Values estimated by a neural network

compound; symmetry; system; functional; remark; result
NbVOSe2; P3m1; -; ML-HSE06 hybrid DFT; -; predicted E_gap 0.50 eV
Nb2Au2C3; R-3m, rhombohedral; (10-14) facet; ML-r2SCAN meta-GGA; -; electron work function 4.39 eV
AlRhSc2; Fm-3m, cubic; -; ML-r2SCAN meta-GGA; -; predicted E_gap 0.00 eV
junction between In0.0625Al0.1875Ga0.75As and Ga0.9375Al0.0625Sb on GaAs(001); -; -; ML-HSE06+SOC; this method failed a lab check; valence-band offset (first layer minus the second layer) -1.20 eV
PtPd4U; F-43m, cubic; neutral point defect V_Pd, Pd-rich growth conditions; ML-r2SCAN meta-GGA; -; ΔEf 1.17 eV
Co2Si on ZnTe(001); -; -; ML-r2SCAN meta-GGA; -; interfacial energy 1.71 J/m^2
tetragonal SnO2(100)/tetragonal CuAlS2(101) heterojunction; -; -; ML-r²SCAN+rVV10 with HSE06 band edges; -; valence-band offset (film minus the substrate) -2.64 eV
cubic CaF2(110)/chalcopyrite MgGeP2(100) heterojunction; -; -; ML-r²SCAN+rVV10 with HSE06 band edges; -; valence-band offset (film minus the substrate) -5.36 eV
face-centered tetragonal indium; -; dilute W solute; ML-r2SCAN meta-GGA; -; solution enthalpy referenced to the pure solute element 3.10 eV
NiFe3B2; Fmm2, orthorhombic; (010) facet; ML-r²SCAN+rVV10; -; electron work function 4.73 eV
Ir2Bi2Co4O15; P4/mbm, tetragonal; -; ML-r²SCAN+U; -; Drude plasma frequency 1.31 eV
amorphous La2O3–HfO2 (80.2 mol% La2O3, 19.8 mol% HfO2); -; -; ML-r²SCAN+rVV10; a learned potential made the glass; material density 6.56 g/cc
Pt3Sn(111) on top of polar orthorhombic hafnia-structured HfO2(100); -; -; ML-r²SCAN+rVV10; this method failed a lab check; work of separation (WoS) 1.02 J/m^2
MoAl/a-Al2O3 gate stack; -; -; ML-r2SCAN meta-GGA; "a learned potential made the glass; this method failed a lab check"; effective work function 3.80 eV
octalithium plumbate (Li8PbO6); R-3, rhombohedral; point defect F_O; ML-r²SCAN with HSE06 band edges; further charges may be stable; donor level (+1/0) above Ev 3.28 eV
Be3LiNaO4; I41/a, tetragonal; -; ML-r2SCAN meta-GGA; -; bulk modulus B0 134 GPa
K2CdZnF6; Fm-3m; -; ML-r2SCAN meta-GGA; -; electron effective mass 0.47 m_0
cubic ScAl3(110)/rhombohedral RbSmS2(0001) contact; -; -; ML-r²SCAN+rVV10 with HSE06 band edges; "this method failed a lab check; 4f levels left out"; Ec − EF at the interface 2.79 eV
NbLi9Cs3Sb3S16; P21/c, monoclinic; -; ML-r2SCAN meta-GGA; -; bulk modulus B0 20.4 GPa
aluminum phosphide (AlP); F-43m, cubic; point defect Ru_Al; ML-r²SCAN+rVV10 with HSE06 band edges; further charges may be stable; acceptor level (0/−1) above Ev 1.78 eV
amorphous SiO2–Al2O3–CaO (56.1 mol% SiO2, 27.4 mol% Al2O3, 16.6 mol% CaO); -; -; ML-r²SCAN with HSE06's shift; "a learned potential made the glass; this method failed a lab check"; predicted Tauc optical gap 6.42 eV
Ni(001) on MoO2(010) (tugarinovite structure); -; -; ML-r²SCAN+rVV10; this method failed a lab check; work of separation (WoS) 2.27 J/m^2
LaRe/a-ZrO2 gate stack; -; -; ML-r2SCAN meta-GGA; "a learned potential made the glass; this method failed a lab check"; effective work function 3.54 eV
junction between In0.25Ga0.75As0.1875Sb0.8125 and Al0.8125In0.1875Sb on GaSb(001); -; -; ML-HSE06+SOC; this method failed a lab check; valence-band offset (first layer minus the second layer) 0.23 eV
Tl4La9Sr3C4; Pm-3m, cubic; (111) facet; ML-r2SCAN meta-GGA; -; electron work function 2.68 eV
CuGe2O4; Fd-3m; (111) surface; ML-r2SCAN meta-GGA; -; electron work function 4.46 eV
junction between Ge and AlAs0.4375P0.5Sb0.0625 on Si(110); -; -; ML-HSE06+SOC; this method failed a lab check; valence-band offset (first layer minus the second layer) 1.33 eV
NaNiGa2; Cmcm; (001) surface; ML-r2SCAN meta-GGA; -; electron work function 3.58 eV
OsIr2Fe5O16; P-6, hexagonal; -; ML-HSE06 hybrid DFT; -; predicted E_gap 0.27 eV
LaAl0.5Lu0.5O3/Ca0.5Pb0.5SnO3 on CaHfO3(001); -; -; an ML model of a dielectric-dependent hybrid+SOC; this method failed a lab check; valence-band offset (first layer minus the second layer) -0.40 eV
β-Ga2O3/β-Al0.5In0.5GaO3 on β-Al0.25Ga1.75O3(001); -; -; an ML model of a dielectric-dependent hybrid+SOC; this method failed a lab check; valence-band offset (first layer minus the second layer) -0.26 eV
Cu6Ga3In3Se10S2; Cc, monoclinic; -; an ML model of an optimally tuned hybrid with spin-orbit coupling; -; predicted E_gap 1.07 eV